Surrogate-model predictions

According to surrogate r2SCAN+rVV10, TiGe₂ (111) covered by Ti₂GaN (0001) has an interfacial work of separation of 3.72 J/m². At the surrogate r2SCAN+rVV10 level, PtSe₂ (0001) covered by PrHg (100) shows an interfacial work of separation of 2.41 J/m². According to surrogate r2SCAN+rVV10, Gd₃NbO₇ (100) covered by V₂AlC (0001) (remark: this method failed a lab check: work of separation) has an interfacial work of separation of 1.97 J/m². At the surrogate r2SCAN+rVV10 level, I4/m Ti5Se4(100) on P4/mmm CoPt(101) shows an interfacial work of separation of 2.32 J/m². At the surrogate r2SCAN+rVV10 level, ThCu₂P₂ (0001) covered by Na₂S (111) shows an interfacial work of separation of 0.49 J/m². According to surrogate r2SCAN+rVV10, Ir₄Si₅ (001) covered by VNi₃ (001) has an interfacial work of separation of 4.5 J/m². According to surrogate r2SCAN+rVV10, SrGa₄ (101) covered by Sc₂C (0001) has an interfacial work of separation of 2.47 J/m². At the surrogate r2SCAN+rVV10 level, Te (101̄0) covered by Ta₂N (112̄1̄) (remark: this method failed a lab check: work of separation) shows an interfacial work of separation of 2.59 J/m².